Output of a DFT surrogate.

ML-r2SCAN shifted to the HSE06 gap gives K3YB3N9F18 (P3) an estimated offset of the absorption onset above the band gap of 0.100 eV.
ML-r2SCAN+rVV10 predicts that PbPd2Se6 (C2/m) has a visible light transmittance of a 10 nm film of 21.2 %.
ML-r2SCAN meta-GGA gives Pt3Ta (P2_1/m) a Re(ε) at 633 nm of 16.1.
ML-r2SCAN+rVV10 gives TiLi2K2S4 (P4_2/mcm) a hole effective mass along c of 1.91 m_0.
ML-r2SCAN meta-GGA predicts that Ba3Co(CN)3 (P63/m) has an IR intensity summed over all modes of 12523 km/mol.
ML-r2SCAN+rVV10 and r2SCAN predicts that AgBaLiSiTe4 (I-4) has an E_bind of the hole polaron of 18.3 meV.
ML-r2SCAN shifted to the HSE06 gap gives K2TlBiF6 (R3) an Abbe number (ν_d) of 32.9.
ML-r2SCAN+rVV10 gives CaYAsTe (R3m) a vibrational contribution to the free energy at 1000 K of -432 meV/atom.
ML-r2SCAN meta-GGA predicts that InAu4Y (C2/m) has an interband imaginary permittivity ε″ at 2 eV of 20.0.
ML-r2SCAN meta-GGA predicts that PdTa2Si (Immm) has an optical reflectivity R at 650 nm of 55.9 %.
ML-r2SCAN meta-GGA gives Mo4Ag2Ga (R-3m) an interband imaginary permittivity ε″ at 5 eV of 10.6.
ML-HSE06 + spin-orbit coupling gives Si0.0625Ge0.9375/Si on Al0.375Ga0.625As(001) an estimated band gap E_g of the first layer of 0.77 eV.